Surrogate-model predictions

{"formula": "Fe(100) (Im3̄m) covered by Cu₃Sn(001) (Pmmn)", "xc": "ML-predicted r2SCAN+rVV10", "work of separation [J/m²]": 2.9}